crystal; space group; system; method; remark; result
Ba3 O5 Ti1; #5; (001) face, from the bulk band edges; ML-hybrid DFT (HSE06); -; ionization potential 3.35 eV
Bi8 Ge2 Hf1 O20 Sn1; #5; -; ML-DFT (r2SCAN); -; electronic permittivity 5.19
Hf1 Li3 Nb1 O12 Si3; #9; -; ML-hybrid DFT (HSE06); -; static dielectric constant 12.3
amorphous C46Pb33H21 at 2.109 g/cm³; -; -; ML-DFT (r2SCAN); a learned potential made the glass; static dielectric constant 17.3
Ge1 Hf2 Ir5; #55; -; ML-DFT (r2SCAN); -; bulk modulus 268 GPa
Y2Mo3O12; Pbcn; interstitial O, in the growth that favours it most; ML-r2SCAN with HSE06 band edges; further charges may be stable; formation energy with Fermi level in mid gap 2.36 eV
YTe on Ge (111); -; -; ML-r2SCAN with HSE06 band edges; this method failed a lab check; electron barrier 0.50 eV
Au9 Cu2 Ru2 Zn3; #65; -; ML-DFT (r2SCAN); -; plasma frequency 4.21 eV
monolayer BiOCl on TaS2; -; -; ML-r2SCAN+rVV10 with HSE06 band edges; this method failed a lab check; electron barrier 1.42 eV
single-layer MoSe2 contacted by Bi (01-12); -; -; ML-r2SCAN+rVV10; -; unrelaxed work of separation 0.36 J/m²
In0.125Al0.875N/In0.3125Al0.4375Ga0.25N heterostructure on GaN(0001); -; -; ML-HSE06 with spin–orbit coupling; this method failed a lab check; electron barrier from the first layer into the second -1.05 eV
P41212 SiO2(100) on Cmcm La3TaO7(001); -; -; ML-r2SCAN+rVV10 with HSE06 band edges; -; valence offset (film less substrate) -1.51 eV
amorphous Nb0.47P0.27Mg0.26O2.11; -; -; ML-r2SCAN+rVV10; a learned potential made the glass; Young's modulus 71 GPa
P2 S8 Zn3; #164; -; ML-DFT (r2SCAN); -; hole mass 1.14 m_e
HfW/a-HfO2; -; -; ML-DFT (r2SCAN); a learned potential made the glass; unrelaxed work of separation 3.71 J/m²
Ag1 Al2 Au1 Te4; #121; -; ML-hybrid DFT (HSE06); -; predicted band gap 1.18 eV
amorphous Y0.55B0.29Si0.16O1.58; -; -; ML-DFT (r2SCAN); a learned potential made the glass; static dielectric constant 12.1
Mg2LaNbO6; Immm; -; ML-DFT (r2SCAN); -; bulk modulus 161 GPa
ScNi on Si (111), with interfacial In; -; -; ML-DFT (r2SCAN); -; interface energy -0.32 J/m²
Na6 P1 Sb1; #187; -; ML-r2SCAN and r2SCAN+rVV10; -; static dielectric constant 14.2
TiN (100)/CaO (100) junction, lattice match 2; -; -; ML-r2SCAN+rVV10; this method failed a lab check; work of separation 0.63 J/m²
ScAuSn (100)/monoclinic ZrO2 (11-1) junction; -; -; ML-r2SCAN+rVV10; this method failed a lab check; work of separation 1.05 J/m²
Fdd2 Sr3As4(010) on R-3m Ba3V2O8(01-12); -; -; ML-r2SCAN+rVV10 with HSE06 band edges; -; valence offset (film less substrate) 4.01 eV
O1 Sn1 Sr3; #221; neutral Sn vacancy, under tin-rich conditions; ML-r2SCAN+rVV10; -; formation energy 4.03 eV
Ni2In3 (10-10) deposited on trigonal SiO2 (01-11); -; -; ML-r2SCAN+rVV10 with HSE06 band edges; this method failed a lab check; electron barrier 3.59 eV
Au8 In1; #139; -; ML-DFT (r2SCAN); -; plasma frequency 7.69 eV
Mn1 O7 Ta2; #15; (53-1) face; ML-DFT (r2SCAN); -; ionization potential 7.32 eV
Al3 Cu1 Li3 O7; #2; -; ML-r2SCAN+U; -; formation energy -2.69 eV per atom
CoAl (110) bonded to YPO4 (100) (zircon structure); -; -; ML-r2SCAN+rVV10 with HSE06 band edges; -; electron barrier 3.53 eV
Ag3 Al8 Ca3 Ce5 Ru3; #65; -; ML-DFT (r2SCAN); -; plasma frequency 1.85 eV
amorphous yttrium silicon lanthanum oxynitride (Y0.53Si0.34La0.13O1.32N0.233); -; -; an ML model of a learned potential; -; density 4.64 g/cm³
InAlAs2/a-Y0.9Nb0.1O1.6 interface; -; -; ML-r2SCAN with hybrid band edges; "a learned potential made the glass; this method failed a lab check"; electron barrier 1.58 eV